ML-r2SCAN+rVV10 with HSE06 band edges predicts that Co(0001) on HfO2(110) (polar orthorhombic hafnia structure) has an n-type SBH of 2.76 eV.
ML-r2SCAN+rVV10 with HSE06 band edges predicts that hexagonal CuI(11-20) with a FePd(100) overlayer (remark: this method failed a lab check) has an n-type SBH of 1.57 eV.
ML-DFT (r2SCAN) predicts that C15H9ClO (P21) has a modulus of rigidity of 4.58 GPa.
ML-DFT (r2SCAN) gives a (11-1)-oriented TaVIr2Ge2 surface (Pm) a specific surface energy of 2.40 J m⁻².
ML-r2SCAN+rVV10 predicts that Al4Ga6Sb2As5P3 (P-1) (remark: without LO-TO splitting) has a maximum zone-center phonon frequency (no LO-TO splitting) of 414 cm-1.
ML-r2SCAN with HSE06 band edges gives interstitial H in MgCdSi2P4 (I-4) (in the growth that favours it most) (remark: further charges may be stable) a formation energy with the Fermi level at midgap of 1.37 eV.
ML-r2SCAN+rVV10 predicts that Be6H12N2S2 (P21/c) (remark: without LO-TO splitting) has a maximum zone-center phonon frequency (no LO-TO splitting) of 3163 cm-1.
ML-r2SCAN+rVV10 gives ordered Sn0.12Ge0.88 (P3m1) a predicted band gap of 0.00 eV.